ordered Mg$_{0.2}$Cd$_{0.8}$Te (space group R3m, #160), point defect Fe$_{Mg}$
functional: ML-HSE06 hybrid DFT
remark: further charges may be stable
(+/0) defect level above the top of the valence band: 0.13 eV

Ga4SbAsP2 (space group Pc), P vacancy
functional: ML-r2SCAN+rVV10 with HSE06 band edges
remark: further charges may be stable
(+/0) defect level above the top of the valence band: 0.50 eV

CsCaNdTe$_3$ (cesium calcium neodymium telluride) (space group Pmmn, #59), point defect Te$_{i}$
functional: ML-HSE06 hybrid DFT
remark: further charges may be stable; 4f levels left out
(+/0) defect level above the top of the valence band: 0.25 eV

ZnGeP$_2$ (space group I$\bar{4}$2d, #122), point defect Ge$_{Zn}$
functional: ML-DD-RSH-CAM
remark: further charges may be stable
(+/0) defect level above the top of the valence band: 1.45 eV

YCuO2 (space group P63/mmc), Cr on Cu's site
functional: ML-HSE06 hybrid DFT
remark: further charges may be stable
(+/0) defect level above the top of the valence band: 1.43 eV

Sr$_2$PdO$_4$ (strontium palladium oxide) (space group Pbam, #55), point defect Br$_{O}$
functional: ML-r2SCAN with HSE06 band edges
remark: further charges may be stable
(+/0) defect level above the top of the valence band: 1.34 eV

AlVO$_4$ (aluminum vanadium oxide) (space group Cmcm, #63), vanadium self-interstitial
functional: ML-r2SCAN with HSE06 band edges
remark: further charges may be stable
(+/0) defect level above the top of the valence band: 3.79 eV

SrMgGe$_2$O$_6$ (space group C2/c, #15), point defect V$_{Ge}$
functional: ML-r2SCAN with HSE06 band edges
remark: further charges may be stable
(+/0) defect level above the top of the valence band: 1.47 eV

C16H13N3O (space group Pc), Si on N's site
functional: ML-PBE0
remark: further charges may be stable
(+/0) defect level above the top of the valence band: 1.05 eV

AgBiS2 (space group Pna21), interstitial Bi
functional: ML-r2SCAN with HSE06 band edges
remark: further charges may be stable
(+/0) defect level above the top of the valence band: 1.36 eV

SbP$_3$Se$_6$ (space group P2$_1$/m, #11), point defect Ni$_{P}$
functional: ML-r2SCAN+rVV10 with HSE06 band edges
remark: further charges may be stable
(+/0) defect level above the top of the valence band: 0.17 eV

ordered Sn$_{0.5}$Ge$_{0.5}$O$_2$ (space group Cmmm, #65), point defect Cl$_{O}$
functional: ML-r2SCAN with HSE06 band edges
remark: further charges may be stable
(+/0) defect level above the top of the valence band: 2.94 eV

Ba$_3$B$_2$S$_6$ (space group C2/c, #15), point defect Si$_{B}$
functional: ML-HSE06 hybrid DFT
remark: further charges may be stable
(+/0) defect level above the top of the valence band: 1.78 eV

Au$_3$ScO$_6$ (gold scandium oxide) (space group P$\bar{1}$, #2), point defect Cl$_{O}$
functional: ML-DD-RSH-CAM
remark: further charges may be stable
(+/0) defect level above the top of the valence band: 2.18 eV

La$_2$Ag$_2$O$_2$TeSe (space group P4mm, #99), point defect I$_{O}$
functional: ML-HSE06 hybrid DFT
remark: further charges may be stable
(+/0) defect level above the top of the valence band: 1.97 eV

BaTi$_4$O$_9$ (barium titanium oxide) (space group Pmmn, #59), point defect Cl$_{O}$
functional: ML-HSE06 hybrid DFT
remark: further charges may be stable
(+/0) defect level above the top of the valence band: 3.81 eV

Zn$_7$P$_{10}$ (zinc phosphide) (space group Fdd2, #43), point defect Te$_{P}$
functional: ML-HSE06 hybrid DFT
remark: further charges may be stable
(+/0) defect level above the top of the valence band: 1.99 eV

ZrSnF$_6$ (zirconium tin fluoride) (space group P2/c, #13), point defect Sb$_{Sn}$
functional: ML-r2SCAN+rVV10 with HSE06 band edges
remark: further charges may be stable
(+/0) defect level above the top of the valence band: 3.44 eV

KDyS$_2$ (potassium dysprosium sulfide) (space group R$\bar{3}$m, #166), point defect Ba$_{K}$
functional: ML-r2SCAN+rVV10 with HSE06 band edges
remark: further charges may be stable; 4f levels left out
(+/0) defect level above the top of the valence band: 3.14 eV

Na$_3$Ag$_3$W$_2$O$_6$F$_6$ (space group R$\bar{3}$, #148), point defect N$_{O}$
functional: ML-HSE06 hybrid DFT
remark: further charges may be stable
(+/0) defect level above the top of the valence band: 0.46 eV

ZnInGaO$_4$ (zinc indium gallium oxide) (space group R3m, #160), point defect F$_{O}$
functional: ML-DD-RSH-CAM
remark: further charges may be stable
(+/0) defect level above the top of the valence band: 4.42 eV

SrSe (strontium selenide) (space group Fm$\bar{3}$m, #225), point defect Br$_{Se}$
functional: ML-DD-RSH-CAM
remark: further charges may be stable
(+/0) defect level above the top of the valence band: 3.58 eV

CoP$_2$ (cobalt phosphide) (space group P2$_1$/c, #14), point defect O$_{P}$
functional: ML-HSE06 hybrid DFT
remark: further charges may be stable
(+/0) defect level above the top of the valence band: 0.38 eV

cubic CaF$_2$, point defect Ca$_{i}$
functional: ML-HSE06 hybrid DFT
remark: further charges may be stable
(+/0) defect level above the top of the valence band: 8.50 eV

In$_2$Se$_3$ (indium selenide) (space group Fddd, #70), point defect F$_{Se}$
functional: ML-r2SCAN with HSE06 band edges
remark: further charges may be stable
(+/0) defect level above the top of the valence band: 1.08 eV

TaI$_2$Br$_2$ (space group Immm, #71), point defect O$_{Br}$
functional: ML-r2SCAN+rVV10 with HSE06 band edges
remark: further charges may be stable
(+/0) defect level above the top of the valence band: 0.43 eV

KFePO$_4$ (space group P2$_1$/c, #14), point defect Cl$_{O}$
functional: ML-r2SCAN with HSE06 band edges
remark: further charges may be stable
(+/0) defect level above the top of the valence band: 2.03 eV

MgHf$_2$O$_5$ (magnesium hafnium oxide) (space group Cmcm, #63), point defect Cl$_{O}$
functional: ML-r2SCAN with HSE06 band edges
remark: further charges may be stable
(+/0) defect level above the top of the valence band: 5.32 eV

Sr$_2$LaScO$_5$ (strontium lanthanum scandium oxide) (space group C2/m, #12), point defect O$_{i}$
functional: ML-HSE06 hybrid DFT
remark: further charges may be stable
(+/0) defect level above the top of the valence band: 0.44 eV

CuGaO2 (space group R-3m), Si on Ga's site
functional: ML-HSE06 hybrid DFT
remark: further charges may be stable
(+/0) defect level above the top of the valence band: 2.41 eV

ordered AlSb$_{0.75}$As$_{0.25}$ (space group P$\bar{4}$3m, #215), point defect Mg$_{Al}$
functional: ML-r2SCAN+rVV10 with HSE06 band edges
remark: further charges may be stable
(+/0) defect level above the top of the valence band: 0.01 eV

YCrSiO5 (space group C2/c), interstitial H
functional: ML-HSE06 hybrid DFT
remark: further charges may be stable
(+/0) defect level above the top of the valence band: 3.02 eV